Machine-learning estimates, not calculations

{"formula": "Cmcm SrSn(001) on P63/mmc Ru(0001)", "xc": "surrogate r2SCAN+rVV10", "work of separation [J/m²]": 2.23}
{"formula": "ruthenium aluminide (100) on top of hexagonal silicon nitride (10-10)", "xc": "surrogate r2SCAN+rVV10", "remark": "this method failed a lab check: work of separation", "work of separation [J/m²]": 3.72}
{"formula": "dysprosium(10-11) on top of ErMg(110)", "xc": "surrogate r2SCAN+rVV10", "work of separation [J/m²]": 1.97}
{"formula": "Im-3m Cs(100) on Fm-3m CoO(100)", "xc": "surrogate r2SCAN+rVV10", "remark": "this method failed a lab check: work of separation", "work of separation [J/m²]": 0.4}
{"formula": "CaMg2Sb2(0001) on top of magnesium iodide (0001)", "xc": "surrogate r2SCAN+rVV10", "work of separation [J/m²]": 0.19}
{"formula": "Zr9S2(001) on top of dicalcium stannide (100)", "xc": "surrogate r2SCAN+rVV10", "remark": "this method failed a lab check: work of separation", "work of separation [J/m²]": 1.96}
{"formula": "Pm-3m YbIn(110) on Pm-3m ScPt3(100)", "xc": "surrogate r2SCAN+rVV10", "work of separation [J/m²]": 3.66}
{"formula": "barium ditelluride (112) on top of magnesium silicon nitride (100)", "xc": "surrogate r2SCAN+rVV10", "work of separation [J/m²]": 1.07}